# Approximate values from a learned model for known or invented materials (not calculations)

compound	space group	theory	result
rhombohedral Cs6Mg3Ge3Sb6P14	R3m	ML-r2SCAN	hole effective mass mp* 1.24 m_e
CuSc2(Sb2O7)2	P21/c	ML-r2SCAN	hole effective mass mp* 8.5 m_e
tetragonal TeSnS4	I-4	ML-r2SCAN	hole effective mass mp* 1.53 m_e
triclinic Ag3Sb2F9	P-1	ML-r2SCAN+rVV10	hole effective mass mp* 6.8 m_e
KAgV2Te2O12	Cm	ML-r2SCAN	hole effective mass mp* 7.1 m_e
orthorhombic CuSnIrS4	Imma	ML-r2SCAN+rVV10	hole effective mass mp* 1.05 m_e
NaZn2In2AgS6	P-6m2	ML-HSE06 with spin-orbit coupling where it matters, averaged at 300 K, over all directions	avg. mh* at the HSE06 level 0.99 m_e
triclinic Na2LiCuF6	P-1	ML-r2SCAN	hole effective mass mp* 13.2 m_e
orthorhombic CdAl2SiN4	Cmc2_1	ML-r2SCAN+rVV10	hole effective mass mp* 1.49 m_e
tetragonal LiV4OF11	I-4	ML-r2SCAN+U	hole effective mass mp* 17.6 m_e
tetragonal Sr2FeCuO4	P4mm	ML-r2SCAN+U	hole effective mass mp* 1.06 m_e
orthorhombic Ca2AlMoO6	C222_1	ML-r2SCAN+U	hole effective mass mp* 5.3 m_e
tetragonal Li2Tl7AgH10	I4/m	ML-r2SCAN	hole effective mass mp* 0.47 m_e
monoclinic C16H13IO4	Cc	ML-r2SCAN+rVV10	hole effective mass mp* 9.5 m_e
orthorhombic Sr3La8SnS12O4	Pnma	ML-r2SCAN+rVV10	hole effective mass mp* 2.54 m_e
CeGdO2S	P3m1	ML-r2SCAN	hole effective mass mp* 28.4 m_e
tetragonal GdHf2Mg4GaO12	P4/mnc	ML-r2SCAN	hole effective mass mp* 2.51 m_e
rhombohedral ordered Mg0.5Hg0.5S	R3m	ML-r2SCAN	hole effective mass mp* 0.92 m_e
triclinic C10H7Au3	P-1	ML-r2SCAN+rVV10	hole effective mass mp* 1.22 m_e
monoclinic C16H12N4O4Zn	C2/c	ML-r2SCAN	hole effective mass mp* 11.0 m_e
orthorhombic Cs8Cu3As5F17	Amm2	ML-r2SCAN+rVV10	hole effective mass mp* 2.99 m_e
Gd3GaCrS7	P1	ML-r2SCAN	hole effective mass mp* 5.4 m_e
monoclinic PdSi4O9N2	Cm	ML-r2SCAN+rVV10	hole effective mass mp* 8.8 m_e
monoclinic Y2TlZn2InTe6	P2_1/c	ML-r2SCAN	hole effective mass mp* 0.50 m_e
K3CoCl5	Pnma	ML-r2SCAN+U+rVV10	hole effective mass mp* 12.5 m_e
Ti2WO6	P2/m	ML-r2SCAN+U	hole effective mass mp* 1.97 m_e
orthorhombic CdGaCrO4	Imma	ML-r2SCAN+U	hole effective mass mp* 3.7 m_e
triclinic C16H20CaO12P2	P-1	ML-r2SCAN+rVV10	hole effective mass mp* 9.0 m_e
triclinic MgMn(CO3)2	P-1	ML-r2SCAN+U	hole effective mass mp* 12.4 m_e
triclinic CuZn3AlS5	P1	ML-r2SCAN+rVV10	hole effective mass mp* 1.59 m_e
triclinic NiAsO3	P-1	ML-r2SCAN+U	hole effective mass mp* 3.9 m_e
tetragonal BaLaCuCoO5	P4mm	ML-r2SCAN+U	hole effective mass mp* 0.52 m_e